Estimated by a model fitted to DFT

* cubic vanadium dihydride (111)/B2 TbMg(100) interface: estimated r2SCAN+rVV10 work of interfacial separation 2.52 J m-2
* tetragonal BST50(100) [perovskite (110)]/cubic rubidium calcium fluoride (110) interface: estimated r2SCAN+rVV10 work of interfacial separation 1.23 J m-2
* cubic LuRh₂(110)/cubic scandium trialuminide (110) interface: estimated r2SCAN+rVV10 work of interfacial separation 4.66 J m-2
* CsCl-type SmRh(111)/hexagonal tungsten mononitride (0001) interface: estimated r2SCAN+rVV10 work of interfacial separation 4.66 J m-2
* P-62m Pd2Si(11-21) on Pnma BaBr2(001): estimated r2SCAN+rVV10 (remark: this method failed a lab check: work of separation) work of interfacial separation 0.53 J m-2
* Pbcn W2C(101) on Pm-3n W(111): estimated r2SCAN+rVV10 work of interfacial separation 6.39 J m-2
* P42/mnm TaO2(100) on Fm-3m TbAs(100): estimated r2SCAN+rVV10 work of interfacial separation 0.91 J m-2
* CsCl-type TbZn(100)/hexagonal zirconium(0001) interface: estimated r2SCAN+rVV10 work of interfacial separation 3.05 J m-2
* B2 TbMg(110)/tetragonal tungsten disilicide (101) interface: estimated r2SCAN+rVV10 work of interfacial separation 3.08 J m-2
* P-6m2 TaN(10-10) on R-3c Zr3O(11-23): estimated r2SCAN+rVV10 work of interfacial separation 3.86 J m-2
* tetragonal iron platinum (001)/cubic PtAl(100) interface: estimated r2SCAN+rVV10 work of interfacial separation 3.19 J m-2
* trigonal GST(0001)/hexagonal molybdenum diselenide (0001) interface: estimated r2SCAN+rVV10 work of interfacial separation 0.27 J m-2
* tetragonal Ti₄O₅(101)/rhombohedral bismuth(0001) interface: estimated r2SCAN+rVV10 work of interfacial separation 1.68 J m-2
* cubic FeCo(110)/orthorhombic YGe(001) interface: estimated r2SCAN+rVV10 work of interfacial separation 2.62 J m-2
* P6/mmm ZrB2(11-20) on I41/amd YSi2(001): estimated r2SCAN+rVV10 work of interfacial separation 2.74 J m-2
* K(110) on Ni2Si(210) (Co2Si structure): estimated r2SCAN+rVV10 (remark: this method has passed no lab check, and failed one on pairs that react) work of separation (WoS) 1.25 J m-2
* cubic barium stannate (110)/tetragonal strontium disulfide (001) interface: estimated r2SCAN+rVV10 work of interfacial separation 1.45 J m-2
* Ruddlesden-Popper Ca₃Ti₂O₇(110)/hexagonal gallium nitride (11-20) interface: estimated r2SCAN+rVV10 work of interfacial separation 1.86 J m-2
* Ta(110) on WC-ended W2C(110) (ζ-Fe2N structure): estimated r2SCAN+rVV10 (remark: this method has passed no lab check, and failed one on pairs that react) work of separation (WoS) 5.16 J m-2
* zircon-structured yttrium phosphate (100)/iron(110) interface: estimated r2SCAN+rVV10 (remark: this method failed a lab check: a work of adhesion's change between two substrates) work of separation (WoS) 1 J m-2
* cubic zinc selenide (100)/PbFCl-type calcium hydride bromide (001) interface: estimated r2SCAN+rVV10 work of interfacial separation 0.34 J m-2
* cubic LaNi₂(110)/cuprite cuprous oxide (110) interface: estimated r2SCAN+rVV10 (remark: this method failed a lab check: work of separation) work of interfacial separation 3.26 J m-2
* Fd-3m LaNi2(111) on Pm-3m MgAg(111): estimated r2SCAN+rVV10 work of interfacial separation 2.03 J m-2
* Pnma NiSi(111) on Im-3m Li(100): estimated r2SCAN+rVV10 work of interfacial separation 2.42 J m-2